Estimated by a model fitted to DFT

Calculations on a defect pair of an interstitial F atom and a native C interstitial in diamond (carbon) with ML-estimated HSE yield a pairing energy for (C(i)-F(i))[0] from C(i)[+] + F(i)[−] (energy released on pairing) of 2.85 eV.